Learned estimates of DFT results for possibly hypothetical materials (not calculations)

amorphous Bi57Ga28In15 oxide by ML-DFT-r2SCAN (remark: a learned potential made the glass) -> static dielectric constant 20.6